Surrogate-model predictions

ML-estimated r2SCAN+rVV10 gives orthorhombic ZrSi(010) on top of cubic CsPbF3(100) (remark: this method failed a lab check: work of separation) an ideal work of separation of 0.7 J m-2.